- rutile-type RuO$_{2}$(100)/Ag$_{2}$WO$_{4}$(110) (Fd$\bar{3}$m) stack: ML-r²SCAN+rVV10 with HSE06 band edges (remark: this method failed a lab check) n-type SBH 2.1 eV